# Output of a DFT surrogate for materials that may not exist (not simulated directly)

## Cr2Ti2HfSi2Ge2 (#189)
ML-PBEsol results
shear modulus of elasticity: 93 GPa

## MoSiC2 (#160)
ML-r2SCAN+rVV10 results
shear modulus of elasticity: 182 GPa

## cubic GaAs(100)/γ-Ca2GeO4(100), coincidence cell 2
ML-r2SCAN+rVV10 results
remark: this method failed a lab check
work of separation (WoS): 1.01 J/m2

## amorphous As37Ge20Ga16S22Te5
an ML model of a learned potential results
density: 4.40 g/cm^3

## CdZnSi2P4 (I-4), Ni on Zn's site
ML-r2SCAN with HSE06 band edges results
remark: further charges may be stable
charge-state transition level (-1/0) referenced to the VBM: 1.25 eV

## TaHoBa2O6 (#14)
ML-r2SCAN and HSE06 results
high-frequency dielectric constant: 4.07

## NiAl(110) on Mo2N(100) (anti-anatase structure)
ML-r2SCAN+rVV10 results
remark: this method failed a lab check
interfacial cleavage energy: 3.09 J/m2

## RuMg3O6 (#148)
ML-HSE06 results
predicted bandgap: 0.30 eV

## Cd2GeS4 (Pnma), neutral Ge vacancy, Ge-rich
ML-r2SCAN results
E_f: 3.42 eV

## Zr6NiN4 (#139)
ML-r2SCAN results
unscreened plasma frequency ωp from the r²SCAN functional: 3.71 eV

## HfIr3 on F-terminated diamond(110)
ML-r2SCAN results
interfacial energy σ: -2.58 J/m2

## Nb (#194), S at infinite dilution
ML-r2SCAN results
E_sol relative to the pure solute element: -0.93 eV

## amorphous SiZrON (35.2 at.% Si, 4.4 at.% Zr, 23 at.% O and 37.5 at.% N)
ML-r2SCAN with HSE06's shift results
remark: a learned potential made the glass; this method failed a lab check
predicted Eg (Tauc): 3.73 eV

## Mo8Si15S (#99)
ML-r2SCAN results
bulk modulus B0: 213 GPa

## Ir2Mg3La(11-3) surface (#12)
ML-r2SCAN results
E_ads(N) from r2SCAN: -0.79 eV

## β-Ga2O3(-201)–TaB2 interface
ML-r2SCAN with HSE06 band edges results
remark: this method failed a lab check
n-type SBH: -0.01 eV

## α-Ga2O3(0001)–Ti2In5 interface
ML-r2SCAN results
interfacial energy σ: -0.99 J/m2

## K3Hg2MoNOF12 (C2/c)
ML-r2SCAN results
shear modulus of elasticity: 8.6 GPa

## cubic RhSi(110)/cubic NaF(100)
ML-r2SCAN+rVV10 with HSE06 band edges results
remark: this method failed a lab check
n-type SBH: 3.50 eV

## amorphous Si52In26Al22 oxide
ML-r2SCAN+rVV10 results
remark: a learned potential made the glass
density: 3.59 g/cm^3

## Ga2ZnIr2NiZr3 (#38)
ML-r2SCAN results
shear modulus of elasticity: 59 GPa

## CrZr15O32 (P1)
ML-r2SCAN results
static dielectric constant κ: 21.7

## Sn3Na4GeP4 (#156)
ML-HSE06 results
predicted bandgap: 1.06 eV

## NiFe2CrB4 (#51), neutral B vacancy (V(B)), B-rich
ML-r2SCAN results
E_f: 0.93 eV